{"formula": "amorphous Hf50Lu36Si14 oxide", "xc": "ML-r2SCAN+rVV10", "remark": "a learned potential made the glass", "formation energy [eV/atom]": -3.64}
{"formula": "amorphous Ta₂O₅-Y₂O₃-Nb₂O₅ (20 mol% Y₂O₃ and 15 mol% Nb₂O₅, balance Ta₂O₅)", "xc": "ML-r2SCAN+rVV10", "remark": "a learned potential made the glass", "formation energy [eV/atom]": -3.17}
{"formula": "amorphous ZrO₂-Y₂O₃-Ta₂O₅ (24.8 mol% Y₂O₃ and 17 mol% Ta₂O₅, balance ZrO₂)", "xc": "ML-r2SCAN+rVV10", "remark": "a learned potential made the glass", "formation energy [eV/atom]": -3.60}
{"formula": "amorphous Nb₂O₅-SiO₂-TiO₂ (21.7 mol% SiO₂ and 11.7 mol% TiO₂, balance Nb₂O₅)", "xc": "ML-r2SCAN+rVV10", "remark": "a learned potential made the glass", "formation energy [eV/atom]": -2.88}
{"formula": "amorphous Hf53Mg47 oxynitride with 46% N", "xc": "ML-r2SCAN+rVV10", "remark": "a learned potential made the glass", "formation energy [eV/atom]": -2.46}
{"formula": "amorphous Al₂O₃/Sc₂O₃-doped GeO₂ (7.4 mol% Al₂O₃ and 6.2 mol% Sc₂O₃)", "xc": "ML-r2SCAN+rVV10", "remark": "a learned potential made the glass", "formation energy [eV/atom]": -2.07}
{"formula": "amorphous Li₂O-doped HfO₂ (23.5 mol% Li₂O)", "xc": "ML-r2SCAN+rVV10", "remark": "a learned potential made the glass", "formation energy [eV/atom]": -3.40}
{"formula": "amorphous La₂O₃/MgO/B₂O₃-doped SiO₂ (13.9 mol% La₂O₃, 4.6 mol% MgO and 1.7 mol% B₂O₃)", "xc": "ML-r2SCAN+rVV10", "remark": "a learned potential made the glass", "formation energy [eV/atom]": -3.17}
{"formula": "amorphous Ta49Bi38Hf13 oxide", "xc": "ML-r2SCAN+rVV10", "remark": "a learned potential made the glass", "formation energy [eV/atom]": -2.61}
{"formula": "amorphous Al₂O₃-SiO₂-MgO (35.2 mol% SiO₂ and 23.9 mol% MgO, balance Al₂O₃)", "xc": "ML-r2SCAN+rVV10", "remark": "a learned potential made the glass", "formation energy [eV/atom]": -3.11}
{"formula": "amorphous Si₇₃H₁₄C₁₁O₂ (2.457 g/cm3)", "xc": "ML-r2SCAN+rVV10", "remark": "a learned potential made the glass", "formation energy [eV/atom]": 0.14}
{"formula": "amorphous Si₀.₈₃P₀.₁₇O₁.₆₅N₀.₂₉", "xc": "ML-r2SCAN+rVV10", "remark": "a learned potential made the glass", "formation energy [eV/atom]": -2.53}
{"formula": "amorphous Al₂O₃-Nb₂O₅-TiO₂ (37.9 mol% Al₂O₃ and 23.4 mol% Nb₂O₅, balance TiO₂)", "xc": "ML-r2SCAN+rVV10", "remark": "a learned potential made the glass", "formation energy [eV/atom]": -3.11}
{"formula": "amorphous Sb oxynitride with 10% N", "xc": "ML-r2SCAN+rVV10", "remark": "a learned potential made the glass", "formation energy [eV/atom]": -1.37}
{"formula": "amorphous ZrO₂/Lu₂O₃-doped WO₃ (16.4 mol% ZrO₂ and 2.6 mol% Lu₂O₃)", "xc": "ML-r2SCAN+rVV10", "remark": "a learned potential made the glass", "formation energy [eV/atom]": -2.48}
{"formula": "amorphous Sn₀.₄₃Zn₀.₃₅In₀.₂₂O₁.₅₄", "xc": "ML-r2SCAN+rVV10", "remark": "a learned potential made the glass", "formation energy [eV/atom]": -1.71}
{"formula": "amorphous Se₇₇Ta₂₃", "xc": "ML-r2SCAN+rVV10", "remark": "a learned potential made the glass", "formation energy [eV/atom]": -0.60}
{"formula": "amorphous Al₂O₃-La₂O₃-Y₂O₃ (29 mol% La₂O₃ and 10 mol% Y₂O₃, balance Al₂O₃)", "xc": "ML-r2SCAN+rVV10", "remark": "a learned potential made the glass", "formation energy [eV/atom]": -3.47}
{"formula": "amorphous Co53Al47 oxide", "xc": "ML-r2SCAN+rVV10", "remark": "a learned potential made the glass", "formation energy [eV/atom]": -2.48}
{"formula": "amorphous Ti27Sb6Sc67", "xc": "ML-r2SCAN+rVV10", "remark": "a learned potential made the glass", "formation energy [eV/atom]": -0.01}
{"formula": "amorphous La56Lu44 oxide", "xc": "ML-r2SCAN+rVV10", "remark": "a learned potential made the glass", "formation energy [eV/atom]": -3.70}
{"formula": "amorphous P₇₉B₁₁Cr₅Mo₅", "xc": "ML-r²SCAN", "remark": "a learned potential made the glass", "formation energy [eV/atom]": -0.09}
{"formula": "amorphous S₄₇Se₃₄As₁₉", "xc": "ML-r2SCAN+rVV10", "remark": "a learned potential made the glass", "formation energy [eV/atom]": 0.04}
{"formula": "Fe₅₉B₂₂Zr₁₉ glass", "xc": "ML-r²SCAN", "remark": "a learned potential made the glass", "formation energy [eV/atom]": -0.06}